Machine-learning estimates, not calculations

Compound, Space group, Case, Theory, Pairing energy for (Ca_Hf-K_Hf)^{0} from Ca_Hf^{0} + K_Hf^{0} (energy cost of separating the pair) [eV]
monoclinic HfO2, P2_1/c, defect pair of calcium incorporated on the hafnium sublattice and potassium incorporated on the hafnium sublattice (CaHf–KHf), ML-estimated HSE06, 1.53